These calculated values have been blurred a little, so none is exact

monoclinic HfO2, C atom occupying an O site paired with a Nb atom occupying a Hf site
functional: approximate HSE06
association energy for C_O(-2) + Nb_Hf(+1) → C_O–Nb_Hf(-1): 1.72 eV